Machine-learning estimates, not calculations

We ran estimated r2SCAN+rVV10 on Pnma Co2Si(001) on Fm-3m Th(100) and found that its ideal work of separation (W_sep) is 3.81 J/m2. When a P63mc PbI2(0001) [4H polytype]/R-3m Bi2Te3(0001) junction is calculated with estimated r2SCAN+rVV10, the ideal work of separation (W_sep) is 0.23 J/m2. When a Cmcm LaRh(010)/Fm-3m Cu(111) junction is calculated with estimated r2SCAN+rVV10, the ideal work of separation (W_sep) is 2.27 J/m2. When a Pm-3m BaMoO3(111)/P42/mnm SnO2(101) junction is calculated with estimated r2SCAN+rVV10 (remark: this method failed a lab check: work of separation), the ideal work of separation (W_sep) is 3.91 J/m2. When a P42/mnm SnO2(100)/I4122 CdAs2(100) junction is calculated with estimated r2SCAN+rVV10, the ideal work of separation (W_sep) is 0.81 J/m2. When an Im-3m Fe(111)/Fd-3m NdMg2(111) junction is calculated with estimated r2SCAN+rVV10, the ideal work of separation (W_sep) is 3.04 J/m2. When a Cmcm VB(010)/P-4m2 AlInAs2(001) [zincblende (100)] junction is calculated with estimated r2SCAN+rVV10 (remark: this method failed a lab check: work of separation), the ideal work of separation (W_sep) is 2.3 J/m2. When a Fm-3m LaSe(100)/Pnma LaBO3(100) junction is calculated with estimated r2SCAN+rVV10 (remark: this method failed a lab check: work of separation), the ideal work of separation (W_sep) is 1 J/m2. We ran estimated r2SCAN+rVV10 on the TiAl(101)/tetragonal zirconia-type ZrO2(101) interface (remark: this method failed a lab check: a work of adhesion's change between two substrates) and found that its separation work is 1.66 J/m2. We ran estimated r2SCAN+rVV10 on Fd-3m TiW(110) [bcc (110)] on P63/mmc Er(10-11) and found that its ideal work of separation (W_sep) is 3.21 J/m2. When a Fm-3m Cu(110)/P-6m2 NbN(10-10) junction is calculated with estimated r2SCAN+rVV10, the ideal work of separation (W_sep) is 2.16 J/m2. When Fm-3m Rh2P(111) on I4/mcm TlInTe2(110) is calculated with estimated r2SCAN+rVV10 (remark: this method failed a lab check: work of separation), the ideal work of separation (W_sep) is 1.5 J/m2. We ran estimated r2SCAN+rVV10 on an I4/mcm Pt3Ge(101)/Im-3m Ta(100) junction and found that its ideal work of separation (W_sep) is 4.95 J/m2. When P-43m Cu3TaTe4(100) on I4/mmm Ba2SnO4(001) is calculated with estimated r2SCAN+rVV10, the ideal work of separation (W_sep) is 0.76 J/m2. We ran estimated r2SCAN+rVV10 on Fd-3m YPt2(110) on I222 Ag2BaSnSe4(001) (remark: this method failed a lab check: work of separation) and found that its ideal work of separation (W_sep) is 1.37 J/m2. When R-3m LiPb(10-11) on Im-3m Ta(100) is calculated with estimated r2SCAN+rVV10, the ideal work of separation (W_sep) is 2.2 J/m2. When P63/m Nb3S4(10-10) on F-43m GaP(110) is calculated with estimated r2SCAN+rVV10 (remark: this method failed a lab check: work of separation), the ideal work of separation (W_sep) is 1.27 J/m2. When the Zn(0001)/KTaO3(110) interface is calculated with estimated r2SCAN+rVV10 (remark: this method failed a lab check: a work of adhesion's change between two substrates), the separation work is 0.61 J/m2. We ran estimated r2SCAN+rVV10 on a Pm-3m Ti3AlC(100)/P63mc BeO(10-10) junction (remark: this method failed a lab check: work of separation) and found that its ideal work of separation (W_sep) is 1.76 J/m2. When P-6m2 MoC(11-20) on Im-3m K(111) is calculated with estimated r2SCAN+rVV10, the ideal work of separation (W_sep) is 1.12 J/m2. When a Cmcm CrB(021)/R-3 La4Ti3O12(0001) junction is calculated with estimated r2SCAN+rVV10 (remark: this method failed a lab check: work of separation), the ideal work of separation (W_sep) is 2.28 J/m2. When a Fm-3m Ca(111)/Pm-3m Fe4N(111) junction is calculated with estimated r2SCAN+rVV10, the ideal work of separation (W_sep) is 2.57 J/m2. We ran estimated r2SCAN+rVV10 on a Fm-3m Fe3Al(100)/Fm-3m Rh(100) junction and found that its ideal work of separation (W_sep) is 4.94 J/m2. We ran estimated r2SCAN+rVV10 on P63/mmc Re(0001) on P6/mmm TiB2(0001) and found that its ideal work of separation (W_sep) is 5.9 J/m2. When a P63/mcm Zr5Ge3(0001)/Fm-3m Al(111) junction is calculated with estimated r2SCAN+rVV10, the ideal work of separation (W_sep) is 2.69 J/m2. When a Fm-3m Ag(100)/P6/mmm NbB2(10-11) junction is calculated with estimated r2SCAN+rVV10, the ideal work of separation (W_sep) is 2.21 J/m2. We ran estimated r2SCAN+rVV10 on the K(110)/quartz-type SiO2(0001) interface (remark: this method failed a lab check: a work of adhesion's change between two substrates) and found that its separation work is 0.43 J/m2. When a P21/c TaON(100)/Pnma Ca2Sn(001) junction is calculated with estimated r2SCAN+rVV10, the ideal work of separation (W_sep) is 1.39 J/m2. We ran estimated r2SCAN+rVV10 on a R-3m B6As(10-11)/Fm-3m LiI(110) junction and found that its ideal work of separation (W_sep) is 0.73 J/m2. When Ir(001) on MgF2(100) (rutile structure) is calculated with estimated r2SCAN+rVV10 (remark: this method failed a lab check: a work of adhesion's change between two substrates), the separation work is 0.53 J/m2. When the Ti(0001)/Hf-terminated SrHfO3(010) interface is calculated with estimated r2SCAN+rVV10 (remark: this method failed a lab check: a work of adhesion's change between two substrates), the separation work is 2.35 J/m2. We ran estimated r2SCAN+rVV10 on an I4/mcm CuAl2(110)/P42/nmc HfO2(001) junction (remark: this method failed a lab check: work of separation) and found that its ideal work of separation (W_sep) is 1.31 J/m2.